# Predictions of a model fitted to DFT for possibly hypothetical materials (not simulated directly)

Calculations on a Si₀.₆Tb₀.₄O₁.₈/InSb gate stack with ML-r2SCAN with hybrid band edges (remark: a learned potential made the glass; this method failed a lab check; 4f levels left out) yield an electron barrier of 4.08 eV.

With ML-r2SCAN with hybrid band edges, we obtain for a HfBeO₃/4H-SiC gate stack (remark: a learned potential made the glass; this method failed a lab check) an electron barrier of 1.22 eV.

With ML-r2SCAN with hybrid band edges, we obtain for amorphous Sc0.7Mg0.3O0.82N0.35 on SiGe (remark: a learned potential made the glass; this method failed a lab check) an electron barrier of 1.59 eV.

Calculations on amorphous Hf0.8Mg0.2O1.1N0.47 on InGaAs2 with ML-r2SCAN with hybrid band edges (remark: a learned potential made the glass; this method failed a lab check) yield an electron barrier of 2.30 eV.

With ML-r2SCAN with hybrid band edges, we obtain for amorphous P2S5 on GaN (remark: a learned potential made the glass; this method failed a lab check) an electron barrier of 2.35 eV.

Calculations on a Ga₀.₇Ti₀.₃O₁.₆₅/InP gate stack with ML-r2SCAN with hybrid band edges (remark: a learned potential made the glass; this method failed a lab check) yield an electron barrier of 1.51 eV.

With ML-r2SCAN with hybrid band edges, we obtain for amorphous Ba2Al2O5 on SiGe3 (remark: a learned potential made the glass; this method failed a lab check) an electron barrier of 2.29 eV.

With ML-r2SCAN with hybrid band edges, we obtain for amorphous Mg2Nd2O5 on AlGaAs2 (remark: a learned potential made the glass; this method failed a lab check; 4f levels left out) an electron barrier of 1.13 eV.

Calculations on a La₀.₇Hf₀.₃O₁.₄₁N₀.₁₆/Ge gate stack with ML-r2SCAN with hybrid band edges (remark: a learned potential made the glass; this method failed a lab check) yield an electron barrier of 2.47 eV.

With ML-r2SCAN with hybrid band edges, we obtain for a Pr₀.₅La₀.₅O₀.₉₁N₀.₃₉/GaN gate stack (remark: a learned potential made the glass; this method failed a lab check; 4f levels left out) an electron barrier of 0.49 eV.

Calculations on a Ta₀.₇Zr₀.₃O₂.₃₅/GaN gate stack with ML-r2SCAN with hybrid band edges (remark: a learned potential made the glass; this method failed a lab check) yield an electron barrier of 1.31 eV.

Calculations on amorphous Pr0.9Nb0.1O1.6 on 4H-SiC with ML-r2SCAN with hybrid band edges (remark: a learned potential made the glass; this method failed a lab check; 4f levels left out) yield an electron barrier of -0.06 eV.

Calculations on amorphous Ga0.8Hf0.2O1.6 on 3C-SiC with ML-r2SCAN with hybrid band edges (remark: a learned potential made the glass; this method failed a lab check) yield an electron barrier of 0.47 eV.

With ML-r2SCAN with hybrid band edges, we obtain for a Ta₀.₇Si₀.₃O₂.₃₅/Si gate stack (remark: a learned potential made the glass; this method failed a lab check) an electron barrier of 0.78 eV.

Calculations on amorphous In2O3 on Si with ML-r2SCAN with hybrid band edges (remark: a learned potential made the glass; this method failed a lab check) yield an electron barrier of -1.58 eV.

Calculations on a Tb₀.₈Sr₀.₂O₁.₄/GaP gate stack with ML-r2SCAN with hybrid band edges (remark: a learned potential made the glass; this method failed a lab check; 4f levels left out) yield an electron barrier of 0.98 eV.

Calculations on a Ta₂Zr₂O₉/InP gate stack with ML-r2SCAN with hybrid band edges (remark: a learned potential made the glass; this method failed a lab check) yield an electron barrier of 1.99 eV.

Calculations on amorphous Hf0.6Si0.4O2 on SiGe3 with ML-r2SCAN with hybrid band edges (remark: a learned potential made the glass; this method failed a lab check) yield an electron barrier of 2.84 eV.

Calculations on a Lu₀.₆Ca₀.₄O₁.₃/4H-SiC gate stack with ML-r2SCAN with hybrid band edges (remark: a learned potential made the glass; this method failed a lab check) yield an electron barrier of -0.27 eV.

With ML-r2SCAN with hybrid band edges, we obtain for a LaN₀.₃₉O₀.₉₁/Si gate stack (remark: a learned potential made the glass; this method failed a lab check) an electron barrier of 0.70 eV.

With ML-r2SCAN with hybrid band edges, we obtain for amorphous Zr0.6Ge0.4O2 on GaN (remark: a learned potential made the glass; this method failed a lab check) an electron barrier of 1.58 eV.

With ML-r2SCAN with hybrid band edges, we obtain for an Y₀.₇Ga₀.₃O₁.₅/single-layer WSe₂ gate stack (remark: a learned potential made the glass; this method failed a lab check) an electron barrier of 2.03 eV.

Calculations on an Y₀.₉Hf₀.₁O₁.₅₅/InAlAs₂ gate stack with ML-r2SCAN with hybrid band edges (remark: a learned potential made the glass; this method failed a lab check) yield an electron barrier of 1.68 eV.

Calculations on amorphous PTaO5 on 4H-SiC with ML-r2SCAN with hybrid band edges (remark: a learned potential made the glass; this method failed a lab check) yield an electron barrier of 1.53 eV.